compound, symmetry, method, hole mass (along c) [m_e]
Cu2GaBS4, "I-42m, no. 121", ML-r²SCAN, 1.03
Na2SnBr6, "P4/mnc, no. 128", ML-r2SCAN+rVV10, 2.04
MgBe3Te4, "C2, no. 5", ML-r2SCAN+rVV10, 0.67
CsKPdSe2, "P1, no. 1", ML-r2SCAN+rVV10, 4.6
SrTeF6, "C2/m, no. 12", ML-r²SCAN, 1.86
NaGdSeS, "R3m, no. 160", ML-r2SCAN+rVV10, 2.90
Ag2Th2S5, "Cmce, no. 64", ML-r2SCAN+rVV10, 0.59
Sr2Ag2Ge2SBr8, "P-1, no. 2", ML-r2SCAN+rVV10, 1.10
SrSi(CO3)2, "R-3, no. 148", ML-r2SCAN+U, 10.4
H2ScCoO4, "I-42m, no. 121", ML-r2SCAN+U, 4.4
Ba4La2Cu2O9, "P-4n2, no. 118", ML-r²SCAN, 1.38
Na2NpZnHgTe5, "R3m, no. 160", ML-r2SCAN+rVV10, 2.80
BaMgS2, "Pmmn, no. 59", ML-r2SCAN+rVV10, 1.46
Y8O10(O2)F2, C2/m, ML-r²SCAN, 3.7
calcium borohydride borate, "Cmc21, no. 36", ML-r²SCAN, 2.72
PtSi2O5, "Cmcm, no. 63", ML-r2SCAN+U, 1.57
MgSO4·4H2O, "P1, no. 1", ML-r2SCAN+rVV10, 8.4
Li10Cr3S2O20, "Pbcm, no. 57", ML-r²SCAN, 17.1
K5AuPoCl2, P42/m, ML-r2SCAN+rVV10, 2.13
Cs6WSi4, P63mc, ML-r2SCAN+rVV10, 2.73
MgInTiSe4, P-1, ML-r²SCAN, 3.2
Ca2TaN3, Cmce, ML-r²SCAN, 1.17
NaSnCl6, P-31m, ML-r2SCAN+rVV10, 4.6
BiCdO3, R3, ML-r²SCAN, 3.6
ZnLaInTe3, "P61, no. 169", ML-r2SCAN+rVV10, 0.57
HgCuPdS3, "P212121, no. 19", ML-r²SCAN, 1.86
AsBiMo2O8, P1, ML-r²SCAN, 3.5
NiScInO4, "Cmcm, no. 63", ML-r2SCAN+U, 2.08
NaIn(SeO3)2, Pnma, ML-r²SCAN, 6.4
KWSbO6, "P-1, no. 2", ML-r²SCAN, 5.4
HIn(CN2)2, Pbcn, ML-r²SCAN, 2.51
C13H8F2P4O, "C2/c, no. 15", ML-r2SCAN+rVV10, 3.9